{"formula": "Au4GeRh6Si3Zr", "sg": "P6_3mc, #186", "xc": "ML-r²SCAN", "650 nm reflectance [%]": 53.3}